Estimates only: a machine-learned model predicted what each named method would give, and no value below is a calculation or measurement. Some random noise has been added.

In estimated r2SCAN, the interfacial segregation energy (energy at the preferred interface site, taking the semiconductor interior as zero) associated with the Cr_i defect at the Si(001) face beneath a layer of amorphous In0.8Nb0.2O1.7 (remark: an idealized interface; a learned potential made the glass) is -0.2 eV.
Our estimated r2SCAN estimate of the dopant segregation energy (best interface site relative to the semiconductor interior, negative if the interface is preferred) for Ni at an interstitial site at the interface that SiGe3(001) forms with amorphous Y0.9Hf0.1O1.55 (remark: an idealized interface; a learned potential made the glass) is -0.2 eV.
For a single Zr interstitial sitting between the Ta film and the Ge(001) surface (remark: an idealized interface), the interfacial dopant segregation energy at the estimated r2SCAN level of theory is -2.6 eV.
Checked the estimated r2SCAN segregation energy (minimum dopant energy over interface sites minus its energy within the semiconductor) for one Sc atom in an interstitial position at the plane of contact between In (body-centred tetragonal) and Si(110) (remark: an idealized interface) and got -2.2 eV.
The energy of segregation (dopant at the optimal interface site minus dopant in the semiconductor) that estimated r2SCAN assigns to the Zr5Ge3 (Mn5Si3 type)/Ge(111) interface with Ga on a host lattice site (remark: an idealized interface) is -0.5 eV.
The estimated r2SCAN number for the interfacial dopant segregation energy of Al on the Si sublattice at the buried interface of amorphous Y2O3-covered Si(001) (remark: an idealized interface; a learned potential made the glass) is about -1.1 eV.
Going by estimated r2SCAN, the bulk-to-interface transfer energy (dopant energy at the best interface site minus that in the semiconductor) for one In atom in place of a host Si atom at the buried interface of Mo2C-covered Si(110) (remark: an idealized interface) should be -1.5 eV.
Density functional theory with estimated r2SCAN puts the segregation energy (dopant energy at the best interface site minus that inside the semiconductor) for a single Pt interstitial located at the Si(110)/ZrC boundary (remark: an idealized interface) at -3.4 eV.
Property: segregation energy (minimum dopant energy over interface sites minus its energy within the semiconductor); system: an interstitial Sc atom at the interface that Si(111) forms with PdGe (remark: an idealized interface); estimated r2SCAN value: -1.8 eV.
Next is an interface between amorphous Zr0.8Sc0.2O1.9 and Ge(001) containing the Ga_Ge substitutional defect (remark: an idealized interface; a learned potential made the glass), where estimated r2SCAN puts the segregation energy (dopant energy at the best interface site minus that inside the semiconductor) at -0.2 eV.
The value we adopt for the estimated r2SCAN segregation energy (final minus initial energy as the dopant leaves the semiconductor interior for the best interface site) of an interface between V3Sn and Si(111) containing one Pd atom in an interstitial position (remark: an idealized interface) is about -1.8 eV.
According to estimated r2SCAN, the interfacial segregation energy for one S atom in an interstitial position at the junction of Pd2Ge and Si(111) (remark: an idealized interface) equals about -0.8 eV.
Q: What is the estimated r2SCAN interfacial segregation energy for the Co interstitial located at the Ge(001)/Ga boundary (remark: an idealized interface)? A: -1.5 eV.
In the estimated r2SCAN description of an interstitial Ni atom at the interface that Ge(001) forms with La (fcc) (remark: an idealized interface), the best-site segregation energy (interface minus semiconductor interior) is -2.5 eV.
For interstitial F at the Ge(111) face beneath a layer of Bi (remark: an idealized interface), we find the estimated r2SCAN minimum segregation energy (interface minus semiconductor interior, at the most favourable site) to be -1.0 eV.
Estimated r2SCAN interface segregation energy for Ge on a host lattice site at the interface of NbH2 (relaxed from COD 9009022) on Si(110) (remark: an idealized interface): 0.0 eV.
